Estimated by a model fitted to DFT

Task: estimate the surrogate hybrid DFT (HSE06) result for the vanadium interstitial adjacent to the N interstitial in rutile TiO$_2$ (remark: shallow levels aren't counted).
Answer: (7+/6+) thermodynamic transition level above the valence band edge 0.07 eV